Read every value below as a machine-learned estimate of what the stated method would give, not as a calculation or measurement. Some random noise has been added.

With the ML-predicted r2SCAN functional, the solute segregation energy (energy with the dopant at its preferred interface site less that with it in the semiconductor) for a single Au interstitial located at the Si(111)/Rh boundary (remark: an idealized interface) works out to -2.2 eV.
Here the energy of segregation (dopant at the optimal interface site minus dopant in the semiconductor) for one Cu atom in an interstitial position at the boundary between Si(110) and a film of PtGe2 (remark: an idealized interface) is given by ML-predicted r2SCAN as about -1.5 eV.
The ML-predicted r2SCAN functional places the segregation energy (energy change on moving the dopant from inside the semiconductor to its most stable interface site) for an extra Pt atom between lattice sites at the interface of Sr on SiGe(001) (remark: an idealized interface) at -3.31 eV.
Turning to the Au2Ga (relaxed from COD 1510410)/Ge(001) heterointerface hosting Na at an interstitial site (remark: an idealized interface), the ML-predicted r2SCAN dopant segregation energy (positive if the dopant prefers the semiconductor interior to every interface site) amounts to about -1.4 eV.
Density functional theory with ML-predicted r2SCAN puts the segregation energy (negative when the best interface site is more stable than a site inside the semiconductor) for the Pt (fcc)/Si(110) interface with the Ru interstitial (remark: an idealized interface) at -1.5 eV.
This section concerns the Au interstitial at the boundary between Si(001) and a film of CuSe2 (remark: an idealized interface), whose best-site segregation energy (interface minus semiconductor interior) in ML-predicted r2SCAN is about -2.1 eV.
